# Predictions of a model fitted to DFT for known or invented materials (not simulated directly)

crystal; symmetry; theory; CBM effective mass [mₑ]
BaPt(BO₃)₂; P2₁/c, #14; ML-DFT-r2SCAN; 2.47
Bi₃Zn₂Ta₃O₁₄ (bismuth zinc tantalum oxide); R3̄m, #166; ML-DFT-r2SCAN; 0.72
Na₃Y₂(BO₃)₃; R3̄m, #166; ML-DFT-r2SCAN; 0.58
Mg14TiSi2Ni3O23; R3m; ML-r2SCAN+U; 10.7
LaRhS₃ (lanthanum rhodium sulfide); Pnma, #62; ML-DFT-r2SCAN; 0.96
MnC₆O₂Al₆H₈; C2/m, #12; ML-r2SCAN+rVV10; 1.54
SrMg₃Br₈ (strontium magnesium bromide); P1, #1; ML-r2SCAN+rVV10; 0.34
Ba₆In₃ClO₉F₂; P4/nmm, #129; ML-DFT-r2SCAN; 0.43
La₂ICl₅; Cm, #8; ML-r2SCAN+rVV10; 21.9
Rb₃Ge₂Cl₇; I4/mmm, #139; ML-r2SCAN+rVV10; 0.30
Y(TeO₃)F; P2₁/m, #11; ML-DFT-r2SCAN; 1.29
BaCaYNbO6; P222; ML-DFT-r2SCAN; 1.15
Mg₂YSbO₆; Pc, #7; ML-DFT-r2SCAN; 0.47
CsRb₃BaRhF₉; P2₁2₁2₁, #19; ML-DFT-r2SCAN; 15.6
C7H5ClN2Ca2; P-1; ML-r2SCAN+rVV10; 3.6
MgGeSe₃; P2₁/m, #11; ML-r2SCAN+rVV10; 0.32
Mg(SH)Br; P6₃mc, #186; ML-r2SCAN+rVV10; 0.38
N₁₆H₁₅F₃S₂; P1̄, #2; ML-r2SCAN+rVV10; 6.3
Ba3PdBi2; Pnma; ML-r2SCAN+rVV10; 0.55
Cu₂CaO₃ (copper calcium oxide); Pmmn, #59; ML-DFT-r2SCAN; 3.1
Ca₇GeN₆; Pbcn, #60; ML-DFT-r2SCAN; 0.37
RbTl(SeO₄)₂; R3m, #160; ML-DFT-r2SCAN; 0.56
TlHfPS₅; P1̄, #2; ML-r2SCAN+rVV10; 1.14
Ca₃H₁₂C₆N₃ClO₄; P1̄, #2; ML-r2SCAN+rVV10; 2.62